Output of a DFT surrogate for known or invented materials

| compound | space group | system | functional | remark | result |
|---|---|---|---|---|---|
| (40-41)-oriented Be1 Ga2 O4 surface | #148 | - | ML-DFT (r2SCAN) | - | ionization energy 6.8 eV |
| Mo2 O21 V4 W3 | #11 | - | ML-r2SCAN+U | - | bulk modulus 94 GPa |
| Cu2 Ge1 S4 Zn1 | #121 | palladium substitutional on copper | an ML model of the study of a defect (r2SCAN, against HSE06's band edges) | further charges may be stable | defect's formation energy in mid-gap, under the growth that favours it 1.4 eV |
| Au10 B2 Cd2 Ge1 W3 | #2 | - | ML-r2SCAN, from the Fermi surface | - | mean plasma frequency 3.7 eV |
| HgSnBr2F2 | P4mm | - | ML-DFT (r2SCAN) | - | electron effective mass 0.5 electron masses |
| amorphous phosphorus silicon aluminum calcium oxide (Si/(P+Si+Al+Ca) = 0.25, Al/(P+Si+Al+Ca) = 0.1, Ca/(P+Si+Al+Ca) = 0.08) | - | - | ML-r2SCAN+rVV10 | a learned potential made the glass | Young's modulus 55 GPa |
| amorphous Co58Nb25Ta17 | - | - | ML-DFT (r2SCAN) | a learned potential made the glass | formation energy 0.0 eV/atom |
| La4 S3 | #65 | - | ML-DFT (r2SCAN) | - | phonon-limited resistivity at 300 K 51 μΩ cm |
| O15 Sn1 Sr5 Ti4 | #166 | - | ML-hybrid DFT (HSE06) | - | electronic permittivity 4.8 |
| trigonal Pr2O3 (01-11)/rhombohedral InSe (0001) stack | - | - | ML-r2SCAN+rVV10 with HSE06 band edges | 4f levels left out | valence offset (film less substrate) -0.6 eV |
| Mn2 Pt9 Sc1 | #123 | - | ML-DFT (r2SCAN) | - | formation energy -0.7 eV per atom |
| Ca2 Cu5 Sn1 | #63 | neutral tin vacancy, tin-rich environment | ML-DFT (r2SCAN) | - | formation energy 2.1 eV |
| Ge2 Hg1 Na2 S6 | #2 | - | ML-DFT (r2SCAN) | without LO-TO splitting | highest zone-center phonon 422 cm⁻¹ |
| amorphous Zr32La28Al24Hf16 oxide | - | - | ML-DFT (r2SCAN) | a learned potential made the glass | static dielectric constant 20 |
| Al2 Mg1 S4 | #1 | - | ML-DFT (r2SCAN) | - | electronic permittivity by r2SCAN 4.2 |
| Au8 Co3 Fe3 Ni4 | #187 | - | ML-DFT (r2SCAN) | - | predicted band gap 0.0 eV |